Rough figures, taken from calculations and perturbed at random

Compound	Space group	Case	Method	Remark	Result
Si-I	-	Sn_Si-Fe_i complex	approximate HSE06	-	binding energy (Fermi level at the valence band's top) -0.12 eV
monoclinic HfO2	P21/c	Al at a site normally held by Hf directly beside the Si-on-Hf substitution	approximate HSE06	some electrons of Al_Hf–Si_Hf(-3) may be the host's own; some electrons of Si_Hf(-2) may be the host's own	complex binding energy for total charge -3 0.02 eV
4H-SiC	-	first-neighbour pair formed by Si substituting for C and S at a site normally held by C	approximate HSE06	-	binding energy for E_F pinned at the conduction band's bottom 0 eV